Machine-learning estimates for real and hypothetical materials

We ran ML-r2SCAN on Ag₃AsS₄ (Pmn2₁, orthorhombic) and found that its elastic stiffness C66 is 11.7 GPa.
When Cu₅Al₄B₂ (Pnnm, orthorhombic) is calculated with ML-r2SCAN, the elastic stiffness C66 is 79.2 GPa.
When CuPdTi₄ (Cmmm, orthorhombic) is calculated with ML-r2SCAN, the elastic stiffness C66 is 71.7 GPa.
We ran ML-r2SCAN on CoTaB (Pmmn, orthorhombic) and found that its elastic stiffness C66 is 227.7 GPa.